Estimated by a model fitted to DFT

At the estimated HSE06 level, an In_Zr substitution next to substitutional phosphorus on the oxygen sublattice in monoclinic ZrO2 (P21/c) (remark: shallow levels aren't counted) shows a transition level below conduction band (+6/+4) of 3.75 eV.

According to surrogate HSE06, the C_Si-Y_Si complex in α-quartz SiO2 (remark: shallow levels aren't counted) has a +2/+1 thermodynamic level below the CBM of 7.71 eV.

According to surrogate HSE06, N at an O site paired with a missing O atom in polar orthorhombic HfO2 (remark: shallow levels aren't counted) has a charge transition level (+3/+1) below the conduction band minimum of 4.44 eV.

According to surrogate HSE06, the In_Mg substitutional defect as a nearest neighbour of Hf at a site normally held by Mg in rock-salt MgO (remark: shallow levels aren't counted) has an energy of the +2/+1 transition below the conduction band bottom of 1.43 eV.

At the ML-predicted HSE06 level, Mo on the B sublattice directly beside Na substituting for B in cubic BN (remark: shallow levels aren't counted) shows a depth of the 0/-1 level below the CBM of 2.53 eV.

According to estimated HSE06, C substituting for P adjacent to C at an interstitial site in cubic InP (F-43m) (remark: shallow levels aren't counted) has a +1/-1 level below the conduction band minimum of 0.22 eV.

According to estimated HSE06, a vacancy on the La sublattice and the Se_O substitutional defect on neighbouring sites in A-La2O3 (remark: shallow levels aren't counted) has a transition level below conduction band (+1/-1) of 3.05 eV.

At the ML-estimated HSE06 level, a nearest-neighbor pair of selenium in place of one oxygen atom and selenium at an oxygen site in α-Al2O3 (remark: shallow levels aren't counted) shows a +4/+3 thermodynamic level below the CBM of 7.61 eV.

At the estimated HSE06 level, a complex of interstitial C and Mn at an interstitial site at nearest-neighbour separation in wurtzite AlN (P63mc) (remark: shallow levels aren't counted) shows a ε(+4/+3) measured down from the conduction band edge of 5.49 eV.

According to ML-predicted HSE06, F on N's site next to interstitial Fe in alpha-GaN (remark: shallow levels aren't counted) has a CBM-referenced depth of ε(+1/0) of 0.64 eV.

According to surrogate HSE06, a complex of F replacing a S atom and a Ga_W substitution in 2H-WS2 (remark: shallow levels aren't counted) has a transition level below conduction band (-1/-2) of 0.76 eV.

At the ML-HSE06 level, the Zr-on-La substitution adjacent to an extra C atom between lattice sites in rhombohedral LaAlO3 (remark: shallow levels aren't counted) shows a ε(+2/+1) measured down from the conduction band edge of 2.52 eV.